Surrogate-model predictions

We ran estimated HSE06 on a P_Al-Ga_Al pair in α-alumina (remark: shallow levels aren't counted) and found that its (+2/0) thermodynamic transition level above the valence band edge is 4.83 eV.
When a S_O-Mo_Hf pair in baddeleyite-type hafnium oxide is calculated with ML-HSE06, the pairing energy for (Mo_Hf–S_O)^+2 from Mo_Hf^+2 + S_O^0 (isolated defects minus complex) is 0.44 eV.